Sr2CrB2SO12 (No. 155) was studied in ML-r2SCAN, quasi-harmonic to first order, where its αV/3 at 300 K (r2SCAN) equals 6.8 10⁻⁶/K.

a MgGeAs2(110)/Ga2Te5(100) stack was studied in ML-r2SCAN+rVV10 with HSE06 band edges, where its barrier height for holes going from the film to the substrate equals 0.40 eV.